Output of a DFT surrogate for materials that may not exist (not first-principles results):

[ML-r²SCAN] YGdP₂O₈ (I4̄m2, no. 119): m* of holes parallel to the (001) plane = 2.94 m0
[ML-r²SCAN] potassium hexafluorotechnetate(IV) (P3̄m1, no. 164): m* of holes parallel to the (001) plane = 16.4 m0
[ML-r²SCAN] TiYRbO₄ (P4/nmm, no. 129): m* of holes parallel to the (001) plane = 2.51 m0
[ML-r²SCAN] Hf₂BaNaF₁₁ (I4₁/a, no. 88): m* of holes parallel to the (001) plane = 18.4 m0
[ML-r²SCAN+U] Sr2TiMnO6 (P4/mmm): m* of holes parallel to the (001) plane = 1.70 m0
[ML-r²SCAN] VNbMgO₆ (P4₂nm, no. 102): m* of holes parallel to the (001) plane = 1.64 m0
[ML-r²SCAN+rVV10] SrMgMn6Te8 (I-42m): m* of holes parallel to the (001) plane = 2.01 m0
[ML-r²SCAN] Pb₅As₃O₁₂Cl (P6₃/m, no. 176): m* of holes parallel to the (001) plane = 2.49 m0
[ML-r²SCAN] Dy₃TeO₉B (P6₃, no. 173): m* of holes parallel to the (001) plane = 10.1 m0
[ML-r²SCAN+rVV10] RbLiIn2Cl8 (R-3): m* of holes parallel to the (001) plane = 7.0 m0
[ML-r²SCAN+rVV10] Ti₃In₂Tl₂O₁₀ (P4₁, no. 76): m* of holes parallel to the (001) plane = 2.80 m0
[ML-r²SCAN] Sn₂ZnSr₅SeO₉ (R3m, no. 160): m* of holes parallel to the (001) plane = 1.66 m0
[ML-r²SCAN] GaHgSbS (R3m, no. 160): m* of holes parallel to the (001) plane = 0.231 m0
[ML-r²SCAN+rVV10] LaHF2 (P63/mmc): m* of holes parallel to the (001) plane = 3.01 m0
[ML-r²SCAN+rVV10] TlRbNa₂Cl₆ (R3, no. 146): m* of holes parallel to the (001) plane = 13.2 m0
[ML-r²SCAN+rVV10] NaCsTe (P4/nmm, no. 129): m* of holes parallel to the (001) plane = 1.26 m0